Estimates, from a fitted model

The room-temperature ML-estimated v_T of Ca3.54Tb0.46Bi3 [I-43d] comes to 1.8 km/s.